Surrogate-model predictions

Task: estimate the ML-HSE06 result for Pd migration by the interstitial mechanism in LiTaO3 [R3c] (rhombohedral, charge +2).
Answer: long-range migration barrier 1.8 eV

Task: estimate the ML-predicted HSE06 result for In on C's site next to Pt on C's site in 4H-SiC.
Answer: binding energy associated with In_C(+1) + Pt_C(+2) → In_C–Pt_C(+3) 0.68 eV

Task: estimate the ML-predicted HSE06 result for a complex of phosphorus substituting for nitrogen and yttrium replacing a gallium atom in wurtzite GaN.
Answer: binding energy (positive if they attract) (between neutral defects) -0.44 eV

Task: estimate the estimated HSE06 result for a nearest-neighbor pair of Ta substituting for Hf and substitutional Li on the Hf sublattice in o-HfO2 [Pca21].
Answer: binding energy for E_F pinned at the host's own trapped hole's level 0.24 eV

Task: estimate the estimated HSE06 result for a complex of substitutional Cl on the Ge sublattice and substitutional Te on the Ge sublattice in Ge-I (remark: shallow levels aren't counted).
Answer: 0/-1 level, VBM-referenced 0.75 eV

Q: What does surrogate HSE06 give for a single Si atom replacing Zr directly beside C substituting for Zr in monoclinic ZrO2?
A: The fixed-charge binding energy for C_Zr(-4) + Si_Zr(-1) → C_Zr–Si_Zr(-5) is 0.64 eV.

Task: estimate the ML-estimated HSE06 result for the V_Zn defect as a nearest neighbour of a vacancy on the Ga sublattice in crystalline InGaZnO4, with Ga and Zn ordered in rows (remark: shallow levels aren't counted).
Answer: (-2/-4) level measured from the valence band maximum 2.34 eV

Task: estimate the surrogate HSE06 result for Pt on the Ge site next to a Ta_Si substitution in zinc-blende SiGe (an ordered alloy) (remark: shallow levels aren't counted).
Answer: ε(0/-1) referenced to the valence band edge 0.58 eV